ML-DFT (r2SCAN) predicts that orthorhombic SrP<sub>10</sub> [Cmc2<sub>1</sub>] has a m<sub>e</sub>* of 1.05 mₑ.